Crystal, Method, Remark, ΔE_f [eV per atom]
"amorphous silicon magnesium oxynitride (Mg/(Si+Mg) = 0.46, N/(N+O) = 0.23)", ML-r2SCAN, a learned potential made the glass, -2.46
amorphous Ge0.34Te0.52Se0.14, ML-r²SCAN+D3, a learned potential made the glass, 0.01
amorphous Al0.76Si0.24O1.62, ML-r2SCAN, a learned potential made the glass, -3.06
amorphous Si12Se88, ML-r²SCAN+D3, a learned potential made the glass, -0.08
amorphous Si0.17Sb0.34Se0.49, ML-r²SCAN+D3, a learned potential made the glass, -0.20
amorphous Al51Si44Mo5 oxide, ML-r2SCAN, a learned potential made the glass, -2.97
amorphous Ga0.29Ge0.13Te0.17Se0.41, ML-r²SCAN+D3, a learned potential made the glass, -0.38
amorphous As0.57Sb0.07Se0.36, ML-r²SCAN+D3, a learned potential made the glass, 0.03
amorphous Si78Sc15Mg7 oxynitride with 15% N, ML-r2SCAN, a learned potential made the glass, -2.69
amorphous Si48Al35Sc17 oxynitride with 24% N, ML-r2SCAN, a learned potential made the glass, -2.61
amorphous As63La37 oxide, ML-r2SCAN, a learned potential made the glass, -2.53
amorphous Ga0.05As0.28Sb0.45Se0.22, ML-r²SCAN+D3, a learned potential made the glass, -0.06
"amorphous silicon titanium scandium oxynitride (Ti/(Si+Ti+Sc) = 0.13, Sc/(Si+Ti+Sc) = 0.06, N/(N+O) = 0.33)", ML-r2SCAN, a learned potential made the glass, -2.27
amorphous Si0.2Sb0.05Se0.75, ML-r²SCAN+D3, a learned potential made the glass, -0.24
"glassy Ti–Si–Y–O (15.3 at.% Ti, 10.8 at.% Si, 8.7 at.% Y and 65.2 at.% O)", ML-r2SCAN, a learned potential made the glass, -3.18
amorphous Si0.67Mg0.22Ta0.11O1.835, ML-r2SCAN, a learned potential made the glass, -2.91
amorphous Li61Y27Ge12 oxide, ML-r2SCAN, a learned potential made the glass, -2.76
"amorphous silicon lanthanum oxynitride (La/(Si+La) = 0.48, N/(N+O) = 0.39)", ML-r2SCAN, a learned potential made the glass, -2.57
amorphous Al0.61Sc0.23Si0.16O1.58, ML-r2SCAN, a learned potential made the glass, -3.22
amorphous Ge18Se62Te20, ML-r²SCAN+D3, a learned potential made the glass, -0.06
amorphous Ge0.13As0.18Te0.69, ML-r²SCAN+D3, a learned potential made the glass, 0.10
amorphous Sb64Ti36 oxynitride with 33% N, ML-r2SCAN, a learned potential made the glass, -1.56
"amorphous silicon titanium yttrium oxynitride (Ti/(Si+Ti+Y) = 0.26, Y/(Si+Ti+Y) = 0.17, N/(N+O) = 0.3)", ML-r2SCAN, a learned potential made the glass, -2.50
amorphous Sb63Al37 oxide, ML-r2SCAN, a learned potential made the glass, -2.22
amorphous Si0.2Sb0.09S0.71, ML-r²SCAN+D3, a learned potential made the glass, -0.42
"amorphous tellurium scandium oxynitride (Sc/(Te+Sc) = 0.33, N/(N+O) = 0.18)", ML-r2SCAN, a learned potential made the glass, -1.80
"glassy Si–Y–Ta–O (27 at.% Si, 4.7 at.% Y, 2 at.% Ta and 66.2 at.% O)", ML-r2SCAN, a learned potential made the glass, -3.03
amorphous Si0.66Al0.15Mg0.1Sc0.09O1.78, ML-r2SCAN, a learned potential made the glass, -3.00
amorphous Al0.39Y0.3Si0.16Sc0.15O1.58, ML-r2SCAN, a learned potential made the glass, -3.39
amorphous Ge0.07As0.19Te0.74, ML-r²SCAN+D3, a learned potential made the glass, 0.11
amorphous As32Ge11Si9Te48, ML-r²SCAN+D3, a learned potential made the glass, 0.08
amorphous Si65Pd35 oxide, ML-r2SCAN, a learned potential made the glass, -2.42